Estimates, from a fitted model

For each compound: ML-estimated enthalpy of formation [eV per atom]; ML-estimated incompressibility [GPa]; ML-estimated highest phonon frequency ω_max [meV]; ML-estimated Debye temperature [K]; ML-estimated fusion temperature [K]
Li4MoO11Sn3, -2.1, 111, 101, 492, 1363
Rb2PbI6O18, -0.66, 25.9, 100, 195, 724
Cs3Ge2Br7, -1.4, 11.9, 26.0, 130, 693
CaF4Na2, -3.5, 52, 48.4, 455, 1196
Gd2Hf2Se7, -1.8, 65, 29.2, 223, 1751
NiZn4, -0.18, 101, 32.8, 345, 940
Cl6Cs2GdRb, -2.5, 17.4, 32.2, 157, 1064
GaH3 (space group R-3c), 0.18, 9.6, 310, 273, 257
MgAg0.97Pt0.03, -0.20, 68, 27.0, 272, 1072
CsBrO2F2, -1.2, 12.9, 93.9, 155, 478
Ba3Sb2, -1.2, 29.4, 16.3, 158, 1617
GdCdSbSe, -1.1, 53, 22.7, 191, 1459
Al3Ho3Na2O15Ta2, -3.4, 159, 110, 504, 1958
Ca2O5Y2, -3.6, 119, 79.2, 501, 2344
AgF19Sn3Ta2, -2.8, 23.4, 84.6, 189, 602
IMn2O6, -1.3, 76, 101, 386, 1224
Co16Eu3Nb2, -0.10, 142, 36.5, 310, 1448
F14Ge2N3Rb15, -2.3, 27.5, 75.7, 210, 878
Ge4Yb, -0.35, 73, 28.7, 285, 979
Ag3As, 0.03, 86, 20.4, 195, 915
Mn3Ru, -0.12, 131, 32.4, 408, 1576
BiS0.47Se0.53I, -0.38, 23.5, 32.7, 131, 800
Si4P3, -0.20, 62, 65.8, 501, 1320
Bi2Te2.34Se0.66, -0.19, 37.4, 17.7, 165, 865
AgClH2O, -0.8, 29.0, 267, 197, 503
BeO2, -1.8, 156, 146, 968, 1245
I7NdRb3Tl, -1.5, 11.4, 17.4, 102, 800
Ir2Se3, -0.37, 133, 32.5, 281, 1604
Fe2H18O21Se3, -1.0, 29.7, 349, 344, 508
Be2I5Li, -0.9, 14.8, 65.7, 142, 654
B3Te, -0.04, 76, 157, 465, 1860
F12PbRb4Sn3, -2.6, 22.7, 59.0, 185, 696